| Crystal | Space group | Method | max. phonon frequency [cm-1] |
|---|---|---|---|
| HfGeO₄ (hafnium germanate) | I4₁/amd, tetragonal | ML-DFT-r2SCAN | 933 |
| FrB3O5 | C2/c | ML-DFT-r2SCAN | 1462 |
| CsB₃O₅ (cesium triborate) | C2/c, monoclinic | ML-DFT-r2SCAN | 1470 |
| Gd₃Bi₅Te₁₂ | I4̄3m, cubic | ML-DFT-r2SCAN | 153 |
| ScBiSe₃ | P2₁/m, monoclinic | ML-r²SCAN+rVV10 | 287 |
| Ac2TiO5 | Pnma | ML-DFT-r2SCAN | 866 |
| AgRhSe2 | P21/m | ML-DFT-r2SCAN | 285 |
| LaZn₅ | P6/mmm, hexagonal | ML-DFT-r2SCAN | 224 |
| CuGeSiP₃ | Cc, monoclinic | ML-r²SCAN+rVV10 | 520 |
| Tl₂CrH₂F₈ | P2₁/c, monoclinic | ML-r²SCAN+U | 3028 |
| LiCa2Mg2AlN4 | P-1 | ML-DFT-r2SCAN | 754 |
| NiY4 | Ccce | ML-DFT-r2SCAN | 174 |
| Zn3Ga2Hg3Sb2S12 | R3 | ML-DFT-r2SCAN | 385 |
| HgSrO₂ | R3̄m, rhombohedral | ML-DFT-r2SCAN | 731 |
| Y₂ScBe₇InHgTe₁₄ | R3, rhombohedral | ML-DFT-r2SCAN | 504 |
| BaNi2(PO4)2 | P-1 | ML-r²SCAN+U | 1180 |
| Rb₃Ru₂Cl₉ | P6₃/mmc, hexagonal | ML-r²SCAN+rVV10 | 361 |
| Ca₂Ni₂NaS₅ | C2/m, monoclinic | ML-DFT-r2SCAN | 386 |
| MnH₄ | P2₁/c, monoclinic | ML-r²SCAN+U+rVV10 | 2359 |
| Ga₄SnS₇ | Pc, monoclinic | ML-DFT-r2SCAN | 419 |
| SrAu₂GeTe₄ | I222, orthorhombic | ML-r²SCAN+rVV10 | 227 |
| MgCr₅InGaO₁₆ | Imma, orthorhombic | ML-DFT-r2SCAN | 963 |
| Ag₂BeSnS₄ | I4̄2m, tetragonal | ML-DFT-r2SCAN | 543 |
| BiTeBr (bismuth tellurobromide) | P6₃mc, hexagonal | ML-r²SCAN+rVV10 | 161 |
| RbSr2TaN4 | Cc | ML-DFT-r2SCAN | 977 |
| Lu₃ReO₇ | Amm2, orthorhombic | ML-DFT-r2SCAN | 819 |
| SrCr₅O₈ | P1̄, triclinic | ML-r²SCAN+U | 714 |
| Sr₂CrTaO₆ | C2/m, monoclinic | ML-r²SCAN+U | 859 |
| BaInGaTe₄ | P4/nbm, tetragonal | ML-r²SCAN+rVV10 | 226 |
| Sn(SO₄)₂ (tin(IV) sulfate) | P2₁/c, monoclinic | ML-DFT-r2SCAN | 1371 |
| Zr₂Al₅Si | Pbam, orthorhombic | ML-DFT-r2SCAN | 376 |
| PdGeTeSe₂ | C2/m, monoclinic | ML-r²SCAN+rVV10 | 301 |